Learned estimates of DFT results for real and hypothetical materials:

When the Bi-W-Al compound Bi$_3$W$_3$Al$_2$ [R32] is calculated with ML-r2SCAN meta-GGA, the ρλ along the worst axis is 55 ×10⁻¹⁶ Ω m².

We ran ML-r2SCAN+SOC on Rb$_3$CaLa$_2$MgBr$_{13}$ [Cc] and found that its spin-splitting strength α in the conduction band is 0.0714 eV Å.

When a-Ta$_{34}$Se$_{66}$ (at.%) is calculated with ML-r2SCAN+rVV10 (remark: a learned potential made the glass), the mean coordination number is 5.1.

We ran ML-r2SCAN+SOC on SrCa$_2$(PO$_4$)$_2$ [R$\bar{3}$] and found that its E$_g$ (r2SCAN+SOC) is 6.33 eV.

We ran ML-r2SCAN meta-GGA on KCrSe$_2$ (potassium chromium selenide) [R3m] and found that its average phonon frequency ⟨ω⟩ is 157 cm^-1.

We ran ML-r2SCAN meta-GGA on FeMg$_2$S$_4$ (iron magnesium sulfide) [C2/m] and found that its vibrational free energy at 298 K is 1 meV atom⁻¹.

We ran ML-r2SCAN meta-GGA on the Ca-Sc-Pd-Pt compound Ca$_{10}$Sc$_5$Pd$_2$Pt$_3$ [C2/m] and found that its ε$_2$ at 1.25 eV excluding the intraband (Drude) term is 23.6.

When Rb2PdI2Cl4 [I4/mmm] is calculated with ML-r2SCAN+rVV10, the maximum phonon frequency is 358 cm^-1.

When Ca$_3$GaFeAg$_2$Ir$_2$ [Cm] is calculated with ML-r2SCAN meta-GGA, the spin polarization at E$_F$ is -5 %.

When the cubic gallium phosphide (110)/cubic SiGe(110) interface, coincidence cell 2 is calculated with ML-r2SCAN+rVV10 with HSE06 band edges, the conduction band lineup (GaP measured from SiGe) is 0.41 eV.

We ran ML-r2SCAN meta-GGA on a neutral C vacancy in Th2(CN2)N2 [P-3m1] (C-rich) and found that its formation energy before geometry optimization is 7.9 eV.

When Pr$_7$ZrZn$_5$Co$_7$Cu$_{14}$ [Pmm2] is calculated with ML-r2SCAN meta-GGA, the mean imaginary dielectric constant ε₂ due to interband transitions at wavelengths of 800 to 2500 nm is 49.2.

We ran ML-r2SCAN meta-GGA on Fe$_{57}$Ti$_{10}$Si$_{15}$B$_{18}$ metallic glass (at.%) (remark: a learned potential made the glass) and found that its mean coordination number is 11.9.

When Hf$_5$TaN$_6$ (hafnium tantalum nitride) [C2/m] is calculated with ML-r2SCAN meta-GGA, the absorptive part ε$_2$ of the complex permittivity for 633 nm light is 5.5.

We ran ML-r2SCAN meta-GGA on the Pr-V compound Pr$_6$V$_5$ [I4/mmm] (remark: 4f moments left out) and found that its energy advantage of parallel spin alignment over the best alternative arrangement is -110 meV per magnetic atom.

We ran ML-r2SCAN meta-GGA on KGdH4 [Pnma] and found that its atomic volume is 14.2 Å³ per atom.

We ran ML-r2SCAN meta-GGA on TiFeCoGe2 [I-4m2] and found that its largest intraband plasma frequency is 2.74 eV.

When Nd$_2$NiO$_4$ (neodymium nickel oxide) [P4$_2$/ncm] is calculated with ML-PBEsol+U, the wavenumber of the highest-lying longitudinal polar phonon is 668 cm^-1.

We ran ML-r2SCAN+rVV10 on ZnGa$_2$Te$_3$Se [P1] and found that its elastic stiffness constant C$_{33}$ is 64 GPa.

We ran ML-r2SCAN+rVV10 and r2SCAN on Ba$_3$Bi$_2$S$_6$ (barium bismuth sulfide) [C2/c] and found that its m*$_{pol}$ (electron) is 1.23 m_e.

When MgInAlSe$_4$ (magnesium indium aluminum selenide) [Imma] is calculated with ML-r2SCAN meta-GGA, the elastic stiffness constant C$_{13}$ is 54 GPa.

We ran ML-r2SCAN meta-GGA on Mo$_2$Ni$_4$GeSi [R$\bar{3}$m] and found that its μ$_{0M}$ is 0.092 T.

We ran ML-r2SCAN+rVV10 on MgSiSb$_2$ [P4/ncc] and found that its universal elastic anisotropy (A$_U$) is 0.98.

When InCl3 [I-43m] is calculated with ML-r2SCAN+rVV10, the maximum ω$_{LO}$(Γ) is 309 cm^-1.